Rough figures, taken from calculations and perturbed at random.

For a defect pair of hafnium substituting for aluminum and nitrogen substituting for oxygen in alpha-Al2O3, the binding energy Eb for Hf_Al (q = +1) + N_O (q = +1) -> (Hf_Al-N_O) (q = +2) (> 0 is attractive) expected from approximate r²SCAN is -0.39 eV.
Estimated solute segregation energy ΔE_seg referenced to a bulk-like site in Si for Zn in place of Ge or Si at the interface of Si0.5Ge0.5 on Si(110) (0.6×10¹⁴ per cm²) (remark: the alloy is an ordered stand-in) (approximate r²SCAN): about -0.51 eV.
The approximate r²SCAN prediction for the free energy change per solute atom on segregation from the bulk to grain boundaries of Ti dissolved in Rh at 400 K is about -0.4 eV.
The approximate HSE06 number for the binding energy Eb for neutral pair from neutral constituents (> 0 is attractive) of a defect pair of carbon substituting for oxygen and an interstitial lithium atom in beta-Ga2O3 is about 0.15 eV.
The table lists the approximate r2SCAN+rVV10 with HSE06 band edges conduction band lineup (InOBr measured from ZrSeS) for 1L-InOBr/1L-ZrSeS as about 0.3 eV.
Our approximate r2SCAN (Ansatz, on VASP's structure) estimate of the E_seg relative to the bulk for sample 2 of the Ge/amorphous Ti0.50Ge0.50 junction with Ge replaced by S at site 7 of the film (neighbour shell of 4 Ti and 1 Ge) is -3.00 eV.
We consider diffusion of nickel-site zirconium via nickel vacancies in Ni, for which the approximate r²SCAN diffusion activation energy is about 3.30 eV.
Method: approximate r2SCAN+rVV10 with HSE06 band edges; property: conduction band lineup (ZrSSe measured from WS2); structure: ZrSSe on WS2; value: -0.88 eV.
Based on approximate r2SCAN with HSE06 band edges, the electron barrier height for the interface between NbNi3 and Si(110) (remark: this method failed its lab check) is estimated at about 0.85 eV.
The binding energy Eb for neutral pair from neutral constituents (> 0 is attractive) for a defect pair of phosphorus substituting for silicon and a silicon vacancy defect in 4H-SiC (P6_3mc) (remark: P_Si–v_Si can rearrange into a lower defect; v_Si can rearrange into a lower defect), according to approximate HSE06, is about 2.9 eV.
